Surrogate-model predictions

We ran estimated HSE06 on P on the As site next to substitutional S on the As sublattice in zinc-blende GaAs (F-43m) and found that its reaction energy gain for P_As(0) + S_As(+1) → P_As–S_As(+1) is -0.01 eV.
When the B_C-Li_i pair in 3C-SiC is calculated with ML-HSE06, the energy lowering upon pairing, B_C(0) + Li_i(+1) → B_C–Li_i(+1) is 0.48 eV.
We ran ML-estimated HSE06 on Be on Zn's site next to interstitial H in zinc-blende ZnSe (F-43m) and found that its binding energy of the neutral pair is 0.29 eV.
When Ni on Ga's site next to Zn on Ga's site in In0.5Ga0.5As, with In and Ga in alternate (001) planes (the real alloy is mostly random) is calculated with ML-estimated HSE06, the binding energy with the Fermi level at the conduction band's bottom is -0.29 eV.
We ran surrogate HSE06 on substitutional Mg on the In sublattice next to interstitial In in bixbyite In2O3 and found that its binding energy of the neutral pair is 4.19 eV.
When interstitial Fe next to interstitial Ni in diamond cubic Si (Fd-3m) is calculated with surrogate HSE06, the binding energy with pair and constituents neutral is 0.18 eV.
When a single Co interstitial immediately neighbouring substitutional Mg on the Hf site in polar orthorhombic HfO2 is calculated with ML-HSE06, the fixed-charge binding energy for Mg_Hf(-2) + Co_i(-1) → Mg_Hf–Co_i(-3) is 0.23 eV.
We ran estimated HSE06 on the Ti_Be-Cu_i pair in wurtzite BeO and found that its fixed-charge binding energy for Ti_Be(0) + Cu_i(-1) → Ti_Be–Cu_i(-1) is 1.82 eV.
We ran ML-predicted HSE06 on Mn occupying one Ga site and Y at a site normally held by Ga on neighbouring sites in wurtzite GaN (P63mc) and found that its complex binding energy for total charge +2 is 0.22 eV.
When Te in place of one Se atom paired with a vacant W site in bulk 2H-WSe2 is calculated with ML-estimated HSE06, the energy gain upon Te_Se(0) + v_W(0) + h⁺ → Te_Se–v_W(+1) is 0.62 eV.
We ran surrogate HSE06 on Bi substituting for Ge with a vacancy on the Ge sublattice as its nearest neighbour in zinc-blende SiGe (F-43m) (an ordered alloy) and found that its binding energy for Bi_Ge(+1) + v_Ge(-2) → Bi_Ge–v_Ge(-1) is 1.22 eV.
When a complex of substitutional Al on the Zr sublattice and a F atom at an interstitial site in HfZrO4 (Pc) (an ordered alloy) is calculated with ML-predicted HSE06, the binding energy of the complex formed via Al_Zr(-1) + F_i(-1) → Al_Zr–F_i(-2) is 0.19 eV.
We ran ML-estimated HSE06 on Zn on Sn's site next to interstitial C in rutile SnO2 and found that its binding energy at E_F = the valence band's top is 2.2 eV.
When As on the O site paired with Mg substituting for Ga in monoclinic Ga2O3 is calculated with estimated HSE06, the binding energy (attraction positive) for As_O(-1) + Mg_Ga(-1) → As_O–Mg_Ga(-2) is -0.76 eV.
When Br on N's site next to interstitial vanadium (V, which isn't a vacancy) in wurtzite AlN (P63mc) is calculated with ML-estimated HSE06, the complex binding energy (positive means attraction) for neutral pair from neutral constituents is 0.87 eV.
When Cl substituting for O and Hf substituting for Zr on neighbouring sites in baddeleyite (ZrO2) is calculated with ML-HSE06, the binding energy (positive if they attract) (Cl_O(-1) + Hf_Zr(0) → Cl_O–Hf_Zr(-1)) is 0.16 eV.
When a single P atom replacing Hf directly beside substitutional C on the O site in zircon-type HfSiO4 is calculated with surrogate HSE06, the binding energy for C_O(+4) + P_Hf(+1) → C_O–P_Hf(+5) is 1.2 eV.
When the first-neighbour pair formed by a single Fe atom replacing B and the C-on-B substitution in bulk hexagonal BN is calculated with estimated HSE06, the pair binding energy at total charge -1 is 0.6 eV.
When the Cu_i-O_i complex in theta-Al2O3 is calculated with ML-estimated HSE06, the binding energy (positive if they attract) (Cu_i(+1) + O_i(-2) → Cu_i–O_i(-1)) is 1.65 eV.
When the S_O-N_i pair in zircon (ZrSiO4) is calculated with ML-HSE06, the binding energy (positive if they attract) (S_O(+2) + N_i(+3) → S_O–N_i(+5)) is -0.37 eV.
We ran ML-HSE06 on the 1NN complex of Fe at an interstitial site with Mn substituting for Sc in bixbyite Sc2O3 and found that its binding energy (positive if they attract) (between neutral defects) is 2.27 eV.
We ran surrogate HSE06 on F on C's site next to In on C's site in cubic diamond (C) and found that its E_B (neutral) is 6.73 eV.
We ran ML-estimated HSE06 on N at the O position paired with a vanadium interstitial in alpha-quartz silica and found that its E_bind (isolated defects minus complex) for (N_{O}-vanadium_{i})⁺ formed from N_{O}⁰ + vanadium_{i}⁺ is 3.03 eV.
When the As_Sn-Y_Sn pair in litharge-type SnO is calculated with estimated HSE06, the fixed-charge binding energy (q = +2) is 0.02 eV.
When Mg on O's site next to interstitial H in MgO (Fm-3m) is calculated with surrogate HSE06, the complex binding energy, Mg_O(-1) + H_i(+1) → Mg_O–H_i(0) is 2.29 eV.
When a complex of substitutional Br on the O sublattice and substitutional Ge on the La sublattice in hexagonal La2O3 (P-3m1) is calculated with estimated HSE06, the binding energy of the neutral pair is 3.15 eV.
We ran ML-HSE06 on Cu on Ti's site next to interstitial Fe in rutile (TiO2) and found that its binding energy associated with Cu_Ti(0) + Fe_i(+3) → Cu_Ti–Fe_i(+3) is 0.74 eV.
We ran estimated HSE06 on F at a site normally held by As paired with F at a site normally held by As at nearest-neighbour distance in zinc-blende BAs and found that its binding energy evaluated at the valence band's top is 0.35 eV.
When the Mg_Zn-N_i complex in InGaZnO4 (P2/m) (an ordered alloy) is calculated with ML-estimated HSE06, the binding energy at E_F = the conduction band's bottom is 0.29 eV.
We ran estimated HSE06 on the I_P-Sn_In complex in zinc-blende InP and found that its complex binding energy, I_P(0) + Sn_In(+1) → I_P–Sn_In(+1) is 0.18 eV.
We ran ML-HSE06 on the C_Sb-V_Sb complex in GaSb-I and found that its binding energy in the neutral charge state is 0.95 eV.
We ran estimated HSE06 on the Sr_W substitutional defect with a vacancy on the W sublattice as its nearest neighbour in tungstenite (WS2) (P63/mmc) and found that its binding energy when E_F lies at mid-gap is 2.06 eV.